Estimates, from a fitted model

Columns: ML-estimated temperature of fusion [K]; ML-estimated thermal conductivity [W m⁻¹ K⁻¹]; ML-estimated formation enthalpy [eV/at.]
Cr(IO3)3, 860 1.8 -0.66
Rb4HgBr6, 730 0.45 -1.6
Na2ZnAg3I7, 620 0.25 -0.73
Rb3DyI6, 920 0.51 -1.7
AlTeI, 950 1.8 -0.71
SrSiF6, 890 2.7 -3.8
Dy4SnRu, 1400 1.0 -0.57
ZrCuPdS4, 1300 1.9 -1.0
Mn2P9IN16, 1500 9 -0.57
Gd3Pb7, 1300 15 -0.52
Cs3GdCl6, 1000 0.78 -2.4
Er0.66Cr1.34O3, 2500 4.8 -2.9
Lu3Mg2Co4, 1200 13 -0.23
EuAs4O7, 940 2.5 -1.8
CaCd3F8 [Fm-3m], 1300 2.0 -2.9
HfAg4 [I4/m], 1300 42 -0.06
Ni3S4Sb, 1100 6.7 -0.44
IrPbO4, 1100 3.0 -0.9
BaPd, 1200 1.4 -0.58
Rb3YCl6, 1000 1.0 -2.4
MnSiRh, 1600 10 -0.64
CeC, 2100 11 -0.47
Be3ZnSn4As8, 1200 4.1 -0.21
LaGa, 1400 6.2 -0.66